Estimates, from a fitted model

For each compound: ML-estimated thermal conductivity [W/(cm K)]; ML-estimated Debye temperature Θ_D [K]; ML-estimated modulus of compression [gigapascals]; ML-estimated Young modulus [GPa]
CuMn0.69Sn1.31S4, 0.0113, 280, 68, 73
Si0.9Pd0.1, 0.179, 490, 110, 140
NaAg3Se2, 0.00356, 170, 43, 35
SmFe4Se12 (Im-3), 0.0162, 290, 63, 90
Sr0.0402Ca0.9638Mg0.982Mn0.003Fe0.011C2O6, 0.053, 570, 100, 120
KAgTe, 0.0103, 170, 26, 36
KTm(MoO4)2, 0.0268, 300, 57, 62
Ba0.58La0.001F2.42, 0.0130, 220, 36, 33
RbAg5Te3, 0.00193, 140, 35, 30
CdCuP (Pnma), 0.0228, 270, 90, 100
Cu3NbS3.81Se0.19, 0.0351, 290, 44, 63
Pd9Mn4Bi9, 0.098, 150, 75, 55
Li3ZnGeSb3, 0.0232, 240, 36, 47
TiCuSb (F-43m), 0.070, 300, 90, 130
WZn2Bi2 (P-3m1), 0.0213, 170, 60, 70
LiAlSi3O8, 0.0304, 610, 80, 110
Na2P2Ni, 0.0269, 320, 38, 54
Ti0.92Hf0.08CuSn, 0.0375, 330, 100, 140
PdCl4 (palladium tetrachloride), 0.0326, 170, 16, 21
Cs2Zr0.9Hf0.1Ag2S4, 0.0053, 190, 26, 37
Cd0.9Hg0.1Te, 0.0160, 160, 41, 38
WS3 (tungsten trisulfide), 0.084, 210, 28, 50
BaSr2GaO4Cl, 0.0192, 350, 79, 110
SrCaSbS3F (P4/nmm), 0.0102, 270, 43, 57
Ba0.93Rb0.07Fe2As2, 0.0244, 290, 66, 90
CsSrPS4, 0.0090, 200, 21, 28
Cu0.8712Tl0.0088Ag0.1InTe2 (I-42d), 0.0248, 190, 41, 50
CeFe4O12, 0.0467, 460, 100, 140
Bi2Tb3Se9, 0.0200, 190, 54, 61
Sm3GaS6 (Cmc21), 0.0140, 290, 74, 80
K2P2S6 (Immm), 0.0159, 200, 13, 18
Ca2Zn2Mn2Ge3, 0.0261, 330, 67, 110